Within ML-HSE06, an Y dopant on a Th site in thorium nitride iodide (ThNI) (P4/nmm, #129) (remark: further charges may be stable) is found to have a (0/−) charge transition level above the VBM of 0.38 eV. Within ML-HSE06, an Al dopant on a Ge site in tetragonal garnet calcium metagermanate (remark: further charges may be stable) is found to have a (0/−) charge transition level above the VBM of 0.91 eV. An Au dopant on a Be site in beryllium monoxide (BeO) (P63mc, #186) was studied in ML-PBE0 (remark: further charges may be stable), where its (0/−) charge transition level above the VBM equals 4.62 eV. An Al dopant on a Si site in BaCO9Si3 (P-6c2, #188) was studied in ML-HSE06 (remark: further charges may be stable), where its (0/−) charge transition level above the VBM equals 0.95 eV. Lu on Hf's site in BaAl2HfO6 (P-1) was studied in ML-HSE06 (remark: further charges may be stable), where its (0/−) charge transition level above the VBM equals 0.88 eV. Within ML-HSE06, an In dopant on a Sn site in potassium orthostannate (K4SnO4) (P-1, #2) (remark: further charges may be stable) is found to have a (0/−) charge transition level above the VBM of 1.76 eV. Within ML-r2SCAN with HSE06 band edges, Cr on Nb's site in Nb2O5 (C2/c) (remark: further charges may be stable) is found to have a (0/−) charge transition level above the VBM of 2.20 eV. A Nb dopant on a H site in C11H12NO5P (P21, #4) was studied in ML-r2SCAN with HSE06 band edges (remark: further charges may be stable), where its (0/−) charge transition level above the VBM equals 3.61 eV. A Li dopant on a Ca site in Ca5N6Si2 (C2/m, #12) was studied in ML-HSE06 (remark: further charges may be stable), where its (0/−) charge transition level above the VBM equals 0.35 eV. Within ML-HSE06, a Rb dopant on a Ba site in Ba2PaSb3 (C2/m, #12) (remark: further charges may be stable) is found to have a (0/−) charge transition level above the VBM of 0.04 eV. The Li vacancy in HgLa2Li2SiTe2 (Fmm2, #42) was studied in ML-r2SCAN with HSE06 band edges (remark: further charges may be stable), where its (0/−) charge transition level above the VBM equals 0.02 eV. A N dopant on a Te site in Ag8Be3CdGe4S8Te8 (P63mc, #186) was studied in ML-r2SCAN+rVV10 with HSE06 band edges (remark: further charges may be stable), where its (0/−) charge transition level above the VBM equals 0.07 eV. The S vacancy in GaInLi2S4 (I-4, #82) was studied in ML-r2SCAN with HSE06 band edges (remark: further charges may be stable), where its (0/−) charge transition level above the VBM equals 3.29 eV. An Al dopant on a Si site in BLiO4Si (I-4, #82) was studied in ML-HSE06 (remark: further charges may be stable), where its (0/−) charge transition level above the VBM equals 1.44 eV. A S dopant on a F site in α-PbO2-type magnesium difluoride was studied in ML-HSE06 (remark: further charges may be stable), where its (0/−) charge transition level above the VBM equals 5.75 eV. Within ML-r2SCAN+rVV10 with HSE06 band edges, a Cu dopant on a Mg site in magnesium telluride (MgTe) (P63/mmc, #194) (remark: further charges may be stable) is found to have a (0/−) charge transition level above the VBM of 0.51 eV. A Si dopant on a P site in platinum diphosphide (PtP2) (Pa-3, #205) was studied in ML-HSE06 (remark: further charges may be stable), where its (0/−) charge transition level above the VBM equals 0.00 eV. Within ML-DD-RSH-CAM, Al vacancy in La2CuAlS5 (Cmc21) (remark: further charges may be stable) is found to have a (0/−) charge transition level above the VBM of 0.51 eV. Within ML-r2SCAN+rVV10 with HSE06 band edges, the O vacancy in O2P2Sr5 (Ima2, #46) (remark: further charges may be stable) is found to have a (0/−) charge transition level above the VBM of 2.15 eV. Within ML-r2SCAN with HSE06 band edges, a P-on-K antisite defect in KNaP2Zn2 (P-3m1, #164) (remark: further charges may be stable) is found to have a (0/−) charge transition level above the VBM of 1.10 eV. Al on Ge's site in Ag2CdGeTe3Se (Cm) was studied in ML-r2SCAN+rVV10 with HSE06 band edges (remark: further charges may be stable), where its (0/−) charge transition level above the VBM equals 0.03 eV. Within ML-DD-RSH-CAM, a Mg dopant on a Ga site in Al2GaP3 (Cc, #9) (remark: further charges may be stable) is found to have a (0/−) charge transition level above the VBM of 0.09 eV. Within ML-HSE06, the N self-interstitial in H3LiNO3P (P63, #173) (remark: further charges may be stable) is found to have a (0/−) charge transition level above the VBM of 3.51 eV. A H interstitial in Mo2O9Zn3 (P21/m, #11) was studied in ML-HSE06 (remark: further charges may be stable), where its (0/−) charge transition level above the VBM equals 4.07 eV. A C dopant on an O site in AlGaO3 (C2/m, #12) was studied in ML-r2SCAN with HSE06 band edges (remark: further charges may be stable), where its (0/−) charge transition level above the VBM equals 3.66 eV. Within ML-HSE06, N on Se's site in Rb3GePSe7 (P-1) (remark: further charges may be stable) is found to have a (0/−) charge transition level above the VBM of 0.96 eV. Within ML-HSE06, a Mg dopant on a Pr site in KMo2O8Pr (Pbcn, #60) (remark: further charges may be stable; 4f levels left out) is found to have a (0/−) charge transition level above the VBM of 1.11 eV. A Li dopant on a Zn site in GeP4SiZn2 (Amm2, #38) was studied in ML-r2SCAN with HSE06 band edges (remark: further charges may be stable), where its (0/−) charge transition level above the VBM equals 0.05 eV. Within ML-DD-RSH-CAM, a Ca dopant on an Y site in yttrium(III) fluoride (YF3) (P-3c1, #165) (remark: further charges may be stable) is found to have a (0/−) charge transition level above the VBM of 2.89 eV. Within ML-r2SCAN with HSE06 band edges, F vacancy in Rb3ScF6 (P21/c) (remark: further charges may be stable) is found to have a (0/−) charge transition level above the VBM of 8.35 eV. The Mn vacancy in BeCaMnP2 (P21/m, #11) was studied in ML-r2SCAN with HSE06 band edges (remark: further charges may be stable), where its (0/−) charge transition level above the VBM equals 0.36 eV.